Machine-learning estimates, not calculations

crystal  method  remark  result
ZrIr3 (100) (Pm-3m)/Au (110) (Fm-3m) interface  ML-r²SCAN+rVV10  -  separation work 3.88 J/m²
Ni3N (0001) (P6_322)/NbSi2 (0001) (P6_222) interface  ML-r²SCAN+rVV10  -  separation work 4.84 J/m²
P6/mmm LaCu2(10-10) on Pnma Cr3C2(100)  ML-r²SCAN+rVV10  -  separation work 3.21 J/m²
Pd7Se2 (001) (P2_1/c)/CeO2 (110) (Fm-3m) interface  ML-r²SCAN+rVV10  this method failed a lab check: work of separation  separation work 1.31 J/m²
Pbam Ca2SnO4(010) on R-3m Sb2Te3(0001)  ML-r²SCAN+rVV10  -  separation work 0.43 J/m²
ZrGe (010) (Pnma)/Ni2Si (100) (Pnma) interface  ML-r²SCAN+rVV10  -  separation work 3.65 J/m²
I4/mcm Zr2Ni(110) on Pm-3m MgPd(111)  ML-r²SCAN+rVV10  -  separation work 3.35 J/m²
CrB (010) (Cmcm)/Ir (111) (Fm-3m) interface  ML-r²SCAN+rVV10  -  separation work 5.64 J/m²
NiSb2 (010) (Pnnm)/ZnGeN2 (100) (Pna2_1) interface  ML-r²SCAN+rVV10  this method failed a lab check: work of separation  separation work 1.45 J/m²
TaO2 (100) (P4_2/mnm)/PrOI (001) (P4/nmm) interface  ML-r²SCAN+rVV10  this method failed a lab check: work of separation  separation work 0.21 J/m²
MoO2 (101) (P4_2/mnm)/TlAgTe (101) (Pnma) interface  ML-r²SCAN+rVV10  this method failed a lab check: work of separation  separation work 0.96 J/m²
Ti2N (110) (P4_2/mnm)/Ni3Se2 (10-11) (R32) interface  ML-r²SCAN+rVV10  -  separation work 3.63 J/m²
CdP2 (100) (Pna2_1)/CaO (100) (Fm-3m) interface  ML-r²SCAN+rVV10  -  separation work 0.56 J/m²
Ni3Si (111) (Pm-3m)/Li3P (10-10) (P6_3/mmc) interface  ML-r²SCAN+rVV10  this method failed a lab check: work of separation  separation work 1.45 J/m²
V2AlC (0001) (P6_3/mmc)/YCrO3 (100) (Pnma) interface  ML-r²SCAN+rVV10  this method failed a lab check: work of separation  separation work 3.24 J/m²
Ag (110) (Fm-3m)/Co (10-10) (P6_3/mmc) interface  ML-r²SCAN+rVV10  -  separation work 2.93 J/m²
LaCuO3 (01-12) (R-3c)/HoHg (100) (Pm-3m) interface  ML-r²SCAN+rVV10  -  separation work 6.75 J/m²
PdSb2 (111) (Pa-3)/NbAu2 (10-10) (P6/mmm) interface  ML-r²SCAN+rVV10  -  separation work 3.22 J/m²
CaF2 (110) (Fm-3m)/KAuO2 (001) (Pmmm) interface  ML-r²SCAN+rVV10  -  separation work 0.25 J/m²
YCu5 (10-10) (P6/mmm)/Co2MnGe (100) (Fm-3m) interface  ML-r²SCAN+rVV10  -  separation work 3.82 J/m²
La2SiO5 (100) (P2_1/c)/GdAlO3 (001) (Pnma) interface  ML-r²SCAN+rVV10  -  separation work 1.35 J/m²
Pd4S (100) (P-42_1c)/Na3P (0001) (P6_3/mmc) interface  ML-r²SCAN+rVV10  this method failed a lab check: work of separation  separation work 1.73 J/m²
TbZn (100) (Pm-3m)/SrMg (111) (Pm-3m) interface  ML-r²SCAN+rVV10  -  separation work 1.61 J/m²
Pd7Se4 (110) (P2_12_12)/ScPt (110) (Pm-3m) interface  ML-r²SCAN+rVV10  -  separation work 2.62 J/m²
Pd7Se4 (010) (P2_12_12)/Pt (100) (Fm-3m) interface  ML-r²SCAN+rVV10  -  separation work 2.76 J/m²
PtGe2 (010) (Pnnm)/NbSe2 (0001) (P6_3/mmc) interface  ML-r²SCAN+rVV10  -  separation work 0.87 J/m²
interface between In (101) and rutile-type RuO2 (101)  ML-r²SCAN+rVV10  this method has passed no lab check, and failed one on pairs that react  ideal work of separation (W_sep) 1.58 J/m²
interface between Li (110) and Sc-terminated aluminium diboride-type ScB2 (11−21)  ML-r²SCAN+rVV10  this method has passed no lab check, and failed one on pairs that react  ideal work of separation (W_sep) 1.51 J/m²
Pd5B2 (100) (C2/c)/Pd (111) (Fm-3m) interface  ML-r²SCAN+rVV10  -  separation work 3.74 J/m²
NiB (110) (Cmcm)/Sr4As2O (001) (I4/mmm) interface  ML-r²SCAN+rVV10  this method failed a lab check: work of separation  separation work 1.43 J/m²
Ag (100) (Fm-3m)/MgPd (100) (Pm-3m) interface  ML-r²SCAN+rVV10  -  separation work 2.45 J/m²
Ru (0001) (P6_3/mmc)/Mo5Ge3 (110) (I4/mcm) interface  ML-r²SCAN+rVV10  -  separation work 4.56 J/m²